Properties predicted by machine learning:

ML-r2SCAN+rVV10 predicts that SnSb$_2$Te$_4$ in Cmcm, orthorhombic has an electron effective mass of 0.173 electron masses.

ML-HSE06 hybrid DFT predicts that KAl7Si16O40(O2)4 in P1 has a predicted band gap of 5.24 eV.

ML-r2SCAN meta-GGA gives ordered MgGa$_{0.75}$Al$_{0.25}$ in I4/mcm, tetragonal a formation energy of -0.09 eV per atom.

ML-r2SCAN meta-GGA predicts that CaCu$_2$In$_3$ in Cmcm, orthorhombic has a predicted band gap of 0.00 eV.

ML-r2SCAN+D3 predicts that a-As$_{18}$S$_{82}$ (at.%) (remark: a learned potential made the glass) has a formation energy of 0.02 eV/atom.

ML-r2SCAN with HSE06 band edges gives ZrZn$_2$/BeTe (110) (remark: this method failed a lab check) an electron barrier of 1.63 eV.

ML-r2SCAN meta-GGA predicts that Cr-doped W at 700 K has a free energy of segregation to grain boundaries of -0.60 eV.

ML-r2SCAN meta-GGA predicts that a neutral Ba vacancy in Ba4NiZn3 in Pmm2 (Ba-rich) has a formation energy of 1.43 eV.

ML-r2SCAN+rVV10 gives double-layer HfTiTe$_4$ (remark: this method failed a lab check) a work of separation of 0.338 J/m².

ML-r2SCAN meta-GGA gives Co$_{73}$Mo$_{15}$Hf$_{12}$ amorphous alloy (at.%) (remark: a learned potential made the glass) a density of 10.32 g/cm³.

ML-r2SCAN+rVV10 with HSE06 band edges predicts that Fm-3m TbTe(100) on Pnma Na2S5(011) (remark: this method failed a lab check; 4f levels left out) has an electron barrier of 1.11 eV.

ML-r2SCAN meta-GGA gives a pair of Ga_Te and Te_Ga antisite defects in Ga$_5$P$_3$Te$_3$ in Cm, monoclinic (charge: 0) an energy to exchange two nearby atoms of 2.37 eV.

ML-r2SCAN meta-GGA predicts that a-Ga$_2$O$_3$–SrO–La$_2$O$_3$ (30.8 mol% Ga$_2$O$_3$, 49.6 mol% SrO, 19.5 mol% La$_2$O$_3$) (remark: a learned potential made the glass) has a formation energy of -2.87 eV/atom.

ML-r2SCAN meta-GGA predicts that C$_9$H$_{10}$N$_2$O$_4$S in P2$_1$, monoclinic (at 300 K) has an isotopically pure lattice thermal conductivity of 1.34 W/(m K).

ML-r2SCAN+rVV10 predicts that P and Si on each other's sites in MgBeSi2P4 in I-4 (charge: 0) has an energy to exchange two nearby atoms of 1.11 eV.

ML-r2SCAN+rVV10 with HSE06 band edges predicts that Pm-3m RuAl(110) on F-43m GaSb(100) (remark: this method failed a lab check) has an electron barrier of 0.57 eV.

an ML model of a dielectric-dependent hybrid+SOC predicts that the CaHfO$_3$–CaZr$_{0.75}$Ti$_{0.25}$O$_3$ heterointerface on Ba$_{0.5}$Sr$_{0.5}$ZrO$_3$(001) (remark: this method failed a lab check) has an electron barrier from the first layer into the second of -1.63 eV.

ML-r2SCAN+U predicts that CsGdNiO$_3$ in Cmcm, orthorhombic has an electron effective mass of 9.0 electron masses.

ML-r2SCAN meta-GGA gives the (110) facet of CoAlGa in F$\bar{4}$3m, cubic a work function of 4.55 eV.

ML-r2SCAN+rVV10 with HSE06 band edges predicts that a film of Os (0001) on Y$_2$Si$_2$O$_7$ (111) (thortveitite structure) has an electron barrier of 2.67 eV.

ML-r2SCAN meta-GGA gives NaSrPtNbO$_6$ in F$\bar{4}$3m, cubic a formation energy of -2.24 eV per atom.

ML-r2SCAN meta-GGA gives Sr and Hg on each other's sites in Fr2SrHgSbAs in P63 (charge: 0) an energy to exchange two nearby atoms of 1.71 eV.

ML-r2SCAN meta-GGA predicts that NiTi deposited on a-HfO$_2$ (remark: a learned potential made the glass) has a unrelaxed work of separation of 3.42 J/m².

ML-r2SCAN meta-GGA predicts that the (100) facet of RuW$_2$P in Pnma, orthorhombic has a surface energy of 2.25 J/m².